These notes report only estimates from a machine-learned model of what the named methods would give, not calculations or measurements. Some random noise has been added.

[ML-predicted r2SCAN] The bulk-to-interface transfer energy (dopant energy at the best interface site minus that in the semiconductor) for an interstitial Hf atom at the interface that Si(001) forms with BaSi (remark: an idealized interface) is about -1.59 eV.
For the nearest-neighbour pair of H occupying one O site and an extra Ta atom between lattice sites in α-Al2O3, we find the ML-predicted HSE06 binding energy (separated minus paired, all defects neutral) to be 3.0 eV.
Evaluating the separation energy per unit area (after relaxation, impurity kept on the side that minimizes the energy) for the Nb(110)/TiO2-ended cubic perovskite-type BaTiO3(001) junction incorporating H at an areal density of 12.6 nm^-2 (remark: not checked against measurements) with ML-predicted r2SCAN gives 1.69 J/m2.
With exchange and correlation described by ML-predicted HSE06, the interstitial detachment energy (cost of moving the added interstitial far from the cluster, all species neutral) for germanium containing one Cu atom in an interstitial position attached to the vacancy-dopant cluster Sb2V is 3.04 eV.
The neutral-state binding energy for a complex of substitutional Cu on the Ge site and an extra H atom between lattice sites at nearest-neighbour separation in Ge, according to ML-predicted HSE06, is 1.8 eV.
ML-predicted r2SCAN | Ir(111) on B-ended aluminium diboride-type TiB2(0001) with 3.6 atoms/nm² of Al where the two meet (remark: not checked against measurements) | separation energy per unit area (after relaxation, impurity kept on the side that minimizes the energy) | about 1.9 J/m²
At the ML-predicted HSE06 level, the pair binding strength (energy by which the neutral pair lies below its separate neutral constituents) for the nearest-neighbour pair of Sc at an interstitial site and the Zn interstitial in anatase TiO2 is -0.5 eV.
